Output of a DFT surrogate (not calculations).

With ML-DFT-HSE06, we obtain for monoclinic Hf₈Te₇Se₃₂As (No. 12) an estimated band gap Eg of 0.00 eV.